Machine-learning estimates, not calculations

ML-estimated r²SCAN+rVV10 run on trigonal CaMg2As2 (10-11) on top of trigonal BaMg2P2 (10-11) finished: work of separation = 1.09 J m-2
ML-estimated r²SCAN+rVV10 run on orthorhombic BaMgF4 (010) on top of tetragonal Cu2S (101) finished: work of separation = 0.37 J m-2
ML-estimated r²SCAN+rVV10 run on HfO2 (010) [Pbca] on top of rhombohedral ZnPtF6 (01-12) finished: work of separation = 1.6 J m-2
ML-estimated r²SCAN+rVV10 run on cubic PbTiO3 (110) on top of trigonal SnS2 (0001) finished: work of separation = 0.33 J m-2